Machine-learning estimates (not simulated directly).

We ran ML-HSE06 with spin–orbit coupling on the interface of Hg0.1875Zn0.25Cd0.4375Mg0.125Se with HgMgTe (Hg fraction 0.6875) grown on CdTe(001) (remark: this method failed a lab check) and found that its CBO (Hg0.6875Mg0.3125Te relative to Hg0.1875Zn0.25Cd0.4375Mg0.125Se) is 0.12 eV. When the interface of In0.625Ga0.375As0.9375P0.0625 with InAs grown on AlAs0.8125P0.1875(001) is calculated with ML-HSE06 with spin–orbit coupling (remark: this method failed a lab check), the CBO (InAs relative to In0.625Ga0.375As0.9375P0.0625) is -0.17 eV. We ran ML-HSE06 with spin–orbit coupling on In0.75Al0.25As0.875Sb0.125/In0.8125Al0.1875P on GaSb(001) (remark: this method failed a lab check) and found that its CBO (In0.8125Al0.1875P relative to In0.75Al0.25As0.875Sb0.125) is 0.37 eV. We ran ML-HSE06 with spin–orbit coupling on the interface of In0.0625Al0.9375As0.25Sb0.75 with AlAsSb (Sb fraction 0.875) grown on Al0.1875Ga0.8125Sb(110) (remark: this method failed a lab check) and found that its CBO (AlAs0.125Sb0.875 relative to In0.0625Al0.9375As0.25Sb0.75) is 0.04 eV. We ran ML-HSE06 with spin–orbit coupling on the interface of AlSb with In0.875Ga0.125As0.8125Sb0.1875 grown on GaSb(001) (remark: this method failed a lab check) and found that its CBO (In0.875Ga0.125As0.8125Sb0.1875 relative to AlSb) is -1.35 eV. When the interface of SiGe (Ge fraction 0.40625) with SiGe (Ge fraction 0.375) grown on GaAs(110) is calculated with ML-HSE06 with spin–orbit coupling (remark: this method failed a lab check), the CBO (Si0.625Ge0.375 relative to Si0.59375Ge0.40625) is -0.02 eV. When the interface of In0.1875Ga0.8125As0.5625P0.4375 with Zn0.1875Mg0.8125S0.875Se0.125 grown on GaAs(110) is calculated with ML-HSE06 with spin–orbit coupling (remark: this method failed a lab check), the CBO (Zn0.1875Mg0.8125S0.875Se0.125 relative to In0.1875Ga0.8125As0.5625P0.4375) is 0.36 eV. We ran ML-HSE06 with spin–orbit coupling on the interface of GaAs with Al0.625Ga0.375As0.4375Sb0.5625 grown on AlP0.375Sb0.625(110) (remark: this method failed a lab check) and found that its CBO (Al0.625Ga0.375As0.4375Sb0.5625 relative to GaAs) is 0.94 eV. When the interface of InGaAs (In fraction 0.875) with AlGaSb (Al fraction 0.3125) grown on GaAs(001) is calculated with ML-HSE06 with spin–orbit coupling (remark: this method failed a lab check), the CBO (Al0.3125Ga0.6875Sb relative to In0.875Ga0.125As) is 0.69 eV. When the interface of In0.5Al0.0625Ga0.4375As with In0.25Al0.75As0.25Sb0.75 grown on In0.9375Ga0.0625P(001) is calculated with ML-HSE06 with spin–orbit coupling (remark: this method failed a lab check), the CBO (In0.25Al0.75As0.25Sb0.75 relative to In0.5Al0.0625Ga0.4375As) is 0.77 eV. When the interface of CdS with HgZnSe (Hg fraction 0.5625) grown on InP(110) is calculated with ML-HSE06 with spin–orbit coupling (remark: this method failed a lab check), the CBO (Hg0.5625Zn0.4375Se relative to CdS) is -0.56 eV. We ran ML-HSE06 with spin–orbit coupling on the interface of InAlN (In fraction 0.25) with Mg0.375Cd0.0625Zn0.5625O grown on ZnO(0001) (remark: this method failed a lab check) and found that its CBO (Mg0.375Cd0.0625Zn0.5625O relative to In0.25Al0.75N) is -0.16 eV. We ran ML-HSE06 with spin–orbit coupling on the interface of ZnO with AlGaN (Al fraction 0.75) grown on In0.375Al0.625N(0001) (remark: this method failed a lab check) and found that its CBO (Al0.75Ga0.25N relative to ZnO) is 1.13 eV. When the interface of In0.5Al0.4375Ga0.0625As with InGaP (In fraction 0.75) grown on GaP0.375Sb0.625(001) is calculated with ML-HSE06 with spin–orbit coupling (remark: this method failed a lab check), the CBO (In0.75Ga0.25P relative to In0.5Al0.4375Ga0.0625As) is -0.08 eV. We ran ML-HSE06 with spin–orbit coupling on the interface of HgMgS (Hg fraction 0.5625) with GaAs grown on In0.25Al0.75As(001) (remark: this method failed a lab check) and found that its CBO (GaAs relative to Hg0.5625Mg0.4375S) is 0.53 eV. When the interface of In0.5625Al0.4375As0.1875P0.8125 with InP grown on InP(110) is calculated with ML-HSE06 with spin–orbit coupling (remark: this method failed a lab check), the CBO (InP relative to In0.5625Al0.4375As0.1875P0.8125) is -0.34 eV.